Estimates, from a fitted model

Each compound, then its ML-estimated bulk modulus [GPa]
Fe<sub>3.76</sub>HoMo<sub>0.24</sub>P<sub>12</sub>: 155
VLi<sub>2</sub>CO<sub>5</sub>: 62
TlAlTe<sub>2</sub>: 23.0
tricobalt phosphide (Co<sub>3</sub>P): 196
Cs2As2Ta2CoF24: 14.9
B0.9Mg0.1: 187
OP: 12.5
Nb<sub>2</sub>Si<sub>3</sub>: 188
TaSN: 114
Si<sub>3</sub>As<sub>4</sub>: 52
Ta<sub>0.9</sub>F<sub>0.1</sub>: 207
Tb<sub>0.85</sub>La<sub>0.15</sub>: 36.9
InEuO<sub>3</sub>: 167
Cd<sub>0.94</sub>Zn<sub>0.06</sub>GeAs<sub>2</sub>: 68
Cr<sub>2</sub>V [Fd-3m]: 223
V<sub>2</sub>LaBrO<sub>9</sub>: 57
FeCsAsO<sub>4</sub>F [Pbcn]: 44.8
PbNiO<sub>2</sub>: 65
Cd2PbS4: 44.7
Al<sub>2</sub>CaSm<sub>2</sub>O<sub>7</sub>: 173
Ca<sub>2.99</sub>Mg<sub>0.01</sub>Fe<sub>1.96</sub>Al<sub>0.04</sub>Ge<sub>3</sub>O<sub>12</sub>: 145
Sn<sub>2</sub>BMo<sub>2</sub>: 151
Sr13Al14 [C2/m]: 34.1
Y<sub>6</sub>Ge<sub>3</sub>H<sub>2</sub>O<sub>16</sub>: 129